Surrogate-model predictions for materials that may not exist

| formula | method | remark | work per unit area to separate the interface into two free surfaces [J m-2] |
|---|---|---|---|
| Ta<sub>2</sub>C(0001) [P-3m1]/Cu<sub>3</sub>TaS<sub>4</sub>(100) [P-43m] stack | ML-r2SCAN+rVV10 | this method failed a lab check | 2.4 |
| Li<sub>2</sub>S(111) [Fm-3m]/BaSiO<sub>3</sub>(001) [P2<sub>1</sub>2<sub>1</sub>2<sub>1</sub>] stack | ML-r2SCAN+rVV10 | this method failed a lab check | 0.7 |
| BiFeO<sub>3</sub>(11-20) [R3c]/Bi<sub>2</sub>In<sub>4</sub>S<sub>9</sub>(001) [P2<sub>1</sub>/m] stack | ML-r2SCAN+rVV10 | this method failed a lab check | 1.1 |
| SrO(100) [Fm-3m]/AlP(110) [F-43m] stack | ML-r2SCAN+rVV10 | this method failed a lab check | 0.9 |
| CdSnAs<sub>2</sub>(110) [I-42d]/CuInS<sub>2</sub>(103) [I-42d] stack | ML-r2SCAN+rVV10 | this method failed a lab check | 1.1 |
| Pca21 HfO2(210) on Pnma LaBO3(101) | ML-r2SCAN+rVV10 | this method failed a lab check | 1.9 |
| InSe(0001) [P-6m2]/GeAsSe(001) [Pnna] stack | ML-r2SCAN+rVV10 | this method failed a lab check | 0.2 |
| Al(111) [Fm-3m]/Cu<sub>2</sub>GeTe<sub>3</sub>(101) [Imm2] stack | ML-r2SCAN+rVV10 | this method failed a lab check | 1.1 |